{"compound": "monolayer phosphorene on Hf(0001)", "method": "ML-r²SCAN+rVV10", "unrelaxed work of separation W_sep [J/m2]": 5.0}
{"compound": "monolayer arsenene on Fe(100)", "method": "ML-r²SCAN+rVV10", "unrelaxed work of separation W_sep [J/m2]": 2.8}
{"compound": "Ni(100)–InSe monolayer interface", "method": "ML-r²SCAN+rVV10", "unrelaxed work of separation W_sep [J/m2]": 1.9}
{"compound": "monolayer WSi2N4 on RuAl(110)", "method": "ML-r²SCAN+rVV10", "unrelaxed work of separation W_sep [J/m2]": 0.4}
{"compound": "TaN(100)–MoSe2 monolayer interface", "method": "ML-r²SCAN+rVV10", "unrelaxed work of separation W_sep [J/m2]": 1.4}
{"compound": "Zn(0001)–SnSe2 monolayer interface", "method": "ML-r²SCAN+rVV10", "unrelaxed work of separation W_sep [J/m2]": 0.7}
{"compound": "TaC(100)–PtS2 monolayer interface", "method": "ML-r²SCAN+rVV10", "unrelaxed work of separation W_sep [J/m2]": 1.3}
{"compound": "Cu3Au(111)–PtTe2 monolayer interface", "method": "ML-r²SCAN+rVV10", "unrelaxed work of separation W_sep [J/m2]": 1.2}
{"compound": "monolayer GaTe on ZrSiSe", "method": "ML-r²SCAN+rVV10", "unrelaxed work of separation W_sep [J/m2]": 0.3}
{"compound": "Sb(0001)–MoSi2N4 monolayer interface", "method": "ML-r²SCAN+rVV10", "unrelaxed work of separation W_sep [J/m2]": 0.2}
{"compound": "TiN(100)–PdSe2 monolayer interface", "method": "ML-r²SCAN+rVV10", "unrelaxed work of separation W_sep [J/m2]": 1.4}
{"compound": "monolayer MoSSe (S side down) on PtTe", "method": "ML-r²SCAN+rVV10", "unrelaxed work of separation W_sep [J/m2]": 0.3}
{"compound": "Rh(100)–WSSe monolayer (S side down) interface", "method": "ML-r²SCAN+rVV10", "unrelaxed work of separation W_sep [J/m2]": 1.6}
{"compound": "monolayer BiOBr on Hf(0001)", "method": "ML-r²SCAN+rVV10", "unrelaxed work of separation W_sep [J/m2]": 1.0}
{"compound": "monolayer GaS on Rh(100)", "method": "ML-r²SCAN+rVV10", "unrelaxed work of separation W_sep [J/m2]": 1.5}
{"compound": "NiTe2–ZrNCl monolayer interface", "method": "ML-r²SCAN+rVV10", "unrelaxed work of separation W_sep [J/m2]": 0.2}